Rough figures, taken from calculations and perturbed at random

* HfO2 (space group Pca21, No. 29), F_O-V_O: approximate DFT-HSE06 binding energy (> 0 is attractive) for F_O′ + V_O′′ ⇌ (F_O–V_O)′′′ 1.1 eV
* monoclinic ZrO2 (space group P21/c), N on O's site next to interstitial H: approximate DFT-HSE06 binding energy (> 0 is attractive) for N_O^{•} + H_i^{•} ⇌ (N_O–H_i)^{••} 0.66 eV
* 4H-SiC, silicon-site germanium neighboring silicon-site vanadium: approximate DFT-HSE06 trap level E_t − E_v (0/-1) 2.47 eV
* wurtzite AlN (space group P63mc), Ge on Al's site next to Sc on Al's site: approximate DFT-HSE06 binding energy (> 0 is attractive) for Ge_Al′ + Sc_Al^{×} ⇌ (Ge_Al–Sc_Al)′ 0.2 eV